According to an ML model of a dielectric-dependent hybrid with spin–orbit coupling, SrSn0.5Ti0.5O3/Ba0.5Sr0.5ZrO3, strained to NdScO3 (001) (remark: this method failed a lab check) has a barrier height for electrons going from SrSn0.5Ti0.5O3 to Ba0.5Sr0.5ZrO3 of 0.28 eV.
At the ML-r2SCAN+D3 level, glassy SiAsSbTe (atomic ratio Si:As:Sb:Te = 5:18:28:49) (remark: a learned potential made the glass) shows a form. energy of 0.04 eV atom⁻¹.
According to ML-r2SCAN with HSE06 band edges, Y3Ge5 on InGaAs2 (001) (remark: this method failed a lab check) has an n-type barrier height of -0.35 eV.
At the ML-DFT-r2SCAN level, Sc2InTa2 in P4/mbm shows an intrinsic resistivity at 300 K of 86 micro-ohm cm.
According to ML-r2SCAN+rVV10, CrCu2MoO8 in P-4m2 has an effective mass (holes) of 4.0 m_0.
At the ML-r2SCANh level, Mn3BeCo4S8 in I-42d shows a total (electronic + ionic) dielectric constant of 8.7.
At the ML-DD-r2SCANH level, Nb2Ga3Sn2Bi3O13 in C2/c shows an estimated band gap E_g of 2.13 eV.
According to ML-DFT-HSE06, a Se monovacancy in Ag2B2Se3S in C2 (remark: further charges may be stable) has an acceptor ionization energy (0/−1) of 1.48 eV.
According to an ML model of a learned potential, amorphous As8Ga9Se66S17 has a density ρ of 3.90 g/cm³.
At the ML-r2SCAN with HSE06 band edges level, an O monovacancy in GaAlO3 in R32 (in the growth regime where the defect forms most readily) (remark: further charges may be stable) shows an energy of defect formation with the Fermi level at the gap centre of 1.73 eV.
At the ML-DFT-r2SCAN level, HgGa4As4S in I-4 shows an estimated band gap E_g of 0.62 eV.
According to ML-r2SCAN+rVV10 with HSE06 band edges, monolayer MoSi2N4 on PdTe2 (remark: this method failed a lab check) has an n-type barrier height of 1.09 eV.
According to ML-DFT-HSE06, a Sm dopant on a Cd site in NaCd2TlSe4 in I-42m (remark: further charges may be stable; 4f levels left out) has a transition level ε(+1/0) measured from the VBM of 1.37 eV.
At the ML-DFT-r2SCAN level, Cr3Si on 6H-SiC(000-1) shows an interfacial energy γ of 2.78 J m-2.
According to ML-r2SCAN+rVV10 with HSE06 band edges, 1L-PbI2/Zn (10-10) (remark: this method failed a lab check) has an n-type barrier height of 0.01 eV.
At the ML-DFT-r2SCAN level, the CaSc4Ni3Hg (010) surface in Cmmm shows a surface formation energy of 0.58 J m-2.
According to ML-r2SCAN+rVV10 with HSE06 band edges, the Fm-3m Co (111)/C2/c Ba2ZnO3 (001) contact (remark: this method failed a lab check) has an n-type barrier height of 1.65 eV.
At the ML-DFT-r2SCAN level, amorphous Fe53B34Ta13 (remark: a learned potential made the glass; the modulus is about 15% above a fully relaxed glass's) shows an E of 212 GPa.
At the ML-r2SCAN+rVV10 level, Fm-3m Mg2Sn (110) with an Im-3m Fe (110) overlayer (remark: this method failed a lab check) shows a work of separation of 2.45 J m-2.
According to ML-DFT-r2SCAN, the VNdO4 (10-12) surface in P3121 has a ΔE_ads(H2O) at the r²SCAN level of -1.11 eV.
According to ML-DFT-r2SCAN, the (001) surface of RbCaAs in P4/nmm has a surface formation energy of 0.18 J m-2.
According to ML-DFT-r2SCAN, MgBeH4 in Pnma has an electronic dielectric constant of 3.47.
At the ML-r2SCAN with HSE06's shift level, glassy P17.4Nb11.1O71.4 (remark: a learned potential made the glass; this method failed a lab check) shows an estimated Tauc-plot optical bandgap of 4.26 eV.
According to ML-DFT-r2SCAN, Y2NRuAl in Imm2 has a compression modulus of 120 GPa.
At the ML-DFT-r2SCAN level, GdSi on 6H-SiC (000-1) shows an interfacial energy γ of 1.97 J m-2.
According to ML-r2SCAN+rVV10, K6Bi2O in R-3 has a formation energy per atom of -0.72 eV atom⁻¹.
At the ML-r2SCAN+U+rVV10 level, CeMnCl6 in P42nm shows an electron effective mass of 32 m_0.
According to an ML model of the study of a defect (r2SCAN, against HSE06's band edges), interstitial P in BaO in Fm-3m (remark: further charges may be stable) has an E_form (mid-gap Fermi level, growth conditions favoring the defect) of 0.80 eV.
At the ML-DFT-PBEsol level, the (103) surface of MgSi2 in I4/mmm shows a surface formation energy of 0.53 J m-2.
According to ML-r2SCAN+rVV10, C10H5Na2N3O4 in Cc has an effective mass (holes) of 11.4 m_0.
According to ML-DFT-r2SCAN, Cu2ZnTeO6 in C2/c (remark: without LO-TO splitting) has an ω_max(Γ) of 725 cm-1.
According to ML-DFT-r2SCAN, NaSCN in Pnma has an electron effective mass of 1.59 m_0.